Estimates, from a fitted model

For each compound: ML-estimated total thermal conductivity [W/(cm K)]; ML-estimated volume per atom [Å³/atom]
MnGe2 is 0.106, 15.0
PtCaBi is 0.136, 24
Sb$_{2}$Se$_{2.3}$Te$_{0.7}$ is 0.0078, 28
BaZnCo$_{2}$GeAs$_{4}$ is 0.0239, 20
HfNiSb is 0.110, 17.4
antimonic sulfide is 0.0170, 25
CsDy$_{3}$Br$_{10}$ is 0.00445, 34
SnSiS$_{3}$ is 0.0171, 24
CaAg$_{2}$SnSe$_{4}$ is 0.00462, 26
NbHBr5Cl is 0.0092, 29
CsMgSe is 0.0242, 33
orthorhombic MnH₄SP₀.₀₄N₁.₉₆O₄ (Pccn) is 0.0128, 9.9
CrAs2 is 0.064, 16.1
K$_{2}$Li$_{2}$Sn$_{2}$BrF$_{17}$ is 0.0105, 14.4
NaLaO2 is 0.0330, 16.0
AlGeTe$_{3}$ is 0.0105, 30
Ta$_{2}$NiS$_{6}$ is 0.084, 18.9
Cu3NbS2.3Se1.7 is 0.0284, 21
CuFeSeO is 0.060, 16.7
CoPO3 is 0.0410, 11.2
Ca$_{2.958}$Mn$_{0.003}$Fe$_{0.095}$Ba$_{0.004}$Al$_{1.94}$Ge$_{3}$S$_{12}$ is 0.0150, 22
Fe$_{0.8}$Al$_{0.2}$AsO (P2$_{1}$/c, no. 14) is 0.0449, 13.9
LiMnBi is 0.0400, 23
CsAlS2O8 (P321) is 0.0209, 14.7